Approximate values: calculated results with some random noise added.

For the metastable trap level E_t − E_v (-2/-3) for C on Si's site next to C on Si's site in beta-Si3N4 (P63/m), the approximate HSE06 value is 4.85 eV.
Based on approximate r²SCAN+rVV10 with HSE06 band edges, the valence band offset E_v(ZnPS3) − E_v(PtSe2) for PtSe2/ZnPS3 bilayer (remark: this method failed a lab check: barrier for holes) is estimated at -1.0 eV.
Within approximate r2SCAN, the energy for Si-site substitution in the sixth atomic plane of Si with respect to the main interfacial site for a substitutional Sn impurity (Ge or Si site) at the Si0.75Ge0.25-on-Si(001) interface (1.69×10¹⁴ per cm²) (remark: the alloy is an ordered stand-in) comes to 0.02 eV.
Approximate r2SCAN predicts the metastable trap level E_t − E_v (-2/-3) for a Hf vacancy in polar orthorhombic HfO2 (Pca2_1, No. 29) (remark: v_Hf can rearrange into a lower defect) to be 1.22 eV.
Q: What is the approximate r2SCAN activation barrier for 3D migration (upper bound) for migration of the H interstitial in HfO2 (Pca2_1, No. 29, polar orthorhombic, charge state +1)? A: 1.77 eV.
